Approximate values: calculated results with some random noise added.

With approximate r2SCAN meta-GGA, the metastable acceptor ionization energy (0/-) for Be at the B position adjacent to the H interstitial in hexagonal boron nitride is 5.06 eV.
In approximate r2SCAN (VASP, relaxed), the change in electron barrier height (ΔΦ_B,n) associated with Ga substituting for Si in plane 5 (site 2, 4 Si neighbors) at the a-Ti0.50Si0.50/Si interface, sample 1 is about 0.81 eV.
Based on approximate r2SCAN+rVV10, the work of separation for ZrN(100) [Fm-3m]/YAg(100) [Pm-3m] is estimated at 2.58 J m-2.
Approximate HSE06 with spin–orbit coupling conduction band discontinuity ΔE_c (positive if higher in In0.625Al0.375P) for AlAs0.9375P0.0625/In0.625Al0.375P on GaAs(110): about -0.06 eV.
For Mg on Si's site next to S on O's site in alpha-quartz SiO2 (P3221) (remark: the host may rearrange around Mg_Si(0)), the binding energy of the complex for neutral defects (> 0 is attractive) at the approximate HSE06 hybrid DFT level of theory is about 4.24 eV.
For the maximum saddle-point energy of jumps in which the solute moves of migration of the Zr_{In}–V_{In} pair in zinc-blende indium(III) phosphide (2- charge state), approximate r2SCAN meta-GGA yields about 0.86 eV.
Approximate HSE06 hybrid DFT predicts the binding energy of the complex for (Al_{Si}-P_{Si})′′ formed from Al_{Si}′ + P_{Si}′ (> 0 is attractive) for Al at the Si position adjacent to P at the Si position in zircon (ZrSiO4) to be about -0.1 eV.
At the approximate r2SCAN+rVV10 with HSE06 band edges level, the φ_Bn for the Sb(01-12)–1L-MoS2 interface (remark: this method failed a lab check: a barrier's change between two contacts, against spectra) is 0.19 eV.
The E_m (3D) for Cl interstitial migration in bixbyite yttria (1- charge state), according to approximate HSE06 hybrid DFT, is 2.19 eV.
Within approximate r2SCAN meta-GGA, the (2+/0) CTL above the VBM for F on O's site next to interstitial N in monoclinic HfO2 (P21/c) (remark: F_O–N_i can rearrange into a lower defect) comes to 1.25 eV.
Entry for substitutional Al on Ge or Si sites at the Ge/Si(001) interface (2D concentration of 1.69×10¹⁴ atoms per cm²): approximate HSE06 hybrid DFT E(Ge site, interior of Ge) − E(main interface site) = -0.11 eV.
